Estimates, from a fitted model

# ML-estimated forbidden gap [eV]; ML-estimated thermal conductivity κ [W/(m K)]; ML-estimated Debye temperature [kelvins]; ML-estimated elastic modulus E [GPa]; ML-estimated static dielectric constant ε_s
Ga0.85In0.15FeO3 is 2.2, 6.5, 560, 210, 17.5
Ga2Cd0.7Mn0.3Se4 is 2.3, 1.62, 220, 53, 10.3
ZnW0.46Mo0.54O4 is 3.5, 2.07, 350, 100, 11.3
ordered KSnCl2.5I0.5 is 3.0, 0.472, 160, 20, 13.6
GaP0.81Sb0.19 is 1.8, 15.5, 390, 120, 12.3
Ca3AlS4Cl is 4.2, 1.67, 350, 66, 10.8
Cs2Te0.9Pt0.1I6 is 1.4, 0.438, 100, 16, 8.5
MgBiBrO2 is 3.5, 1.69, 240, 64, 15.5
Cs2Cd0.17Hg5.83S7 is 1.6, 0.477, 150, 35, 16.1
Zn3As1.8V0.2O8 is 3.8, 2.76, 380, 90, 9.2
RbIn7Se11 is 1.8, 0.96, 170, 34, 12.0
AgGa0.25Al0.75O2 is 3.0, 5.5, 440, 170, 10.3
Ca2Gd4Te10Ge is 0.9, 0.70, 190, 53, 20.7
Sb2Te2.55Se0.45 (R-3m) is 0.30, 1.07, 170, 50, 206
W0.8V0.2S2 is 1.4, 27.0, 280, 100, 12.3
CsSn2I5 (I4/mcm) is 2.4, 0.353, 110, 17, 22.1
As2Ni3S8 (P-3m1) is 1.2, 3.02, 280, 61, 10.8
Bi0.96Na0.04FeO3 is 2.2, 3.41, 320, 110, 42.0
Ca0.2Mg0.8Si2N2O2 is 5.9, 7.5, 750, 200, 7.7
VAuS1.94Se0.06 is 0.67, 1.57, 260, 100, 17.8
Li3NbS4 is 3.1, 2.50, 270, 30, 7.4
Sn0.95Ge0.05S is 1.1, 1.12, 220, 46, 30.8
Li2Zr2Zn3Hg15Se7 is 0.8, 0.53, 130, 40, 31.3
CsTbSe2 (R-3m) is 2.9, 1.63, 200, 57, 11.1